Estimates, from a fitted model

For each compound: ML-estimated Debye temperature Θ_D [K]; ML-estimated thermal conductivity [W m⁻¹ K⁻¹]; ML-estimated highest optical phonon frequency [meV]; ML-estimated Vickers hardness [GPa]
Y3SnC is 375 17 51 6.0
Ge0.47Co0.53Sb2S4 is 240 0.9 47 1.81
tetragonal CaPd2In2 [I4/mmm] is 206 45 25 2.83
orthorhombic KReN3 [Pnma] is 243 5.8 150 3.41
Rb2Cr3As3 is 196 3.3 39 2.75
LaSr0.22Ba0.78NiO4 is 358 3.1 80 7.0
CrSnSe3 is 211 1.6 36 2.31
NbScSe is 317 11 34 4.66
Ta3O4 is 418 5.5 85 17.8
NdSBi is 207 12 30 2.06
CFeLa is 297 5.0 85 7.6
Zr2AuI is 192 6.9 27 3.17
SmPtPb is 202 9 20 3.49
Fe0.54Ni0.46 is 410 120 35 1.77
La11Ge9Pt4 is 241 1.2 26 4.16
Ni2Te3 is 232 20 29 2.73
IrRuTe is 250 14 30 4.73
V3Sb0.6Ga1.4 is 390 4.9 43 7.4
Mo4Al20Se is 481 9 51 5.2
CaLiSb is 303 3.0 43 2.83
Zn0.99Mg0.01 is 334 110 21 0.50
indium monofluoride is 194 3.8 34 1.45
Cs2Pd3O4 is 178 2.7 82 2.80
EuNiZn4 is 261 29 29 3.32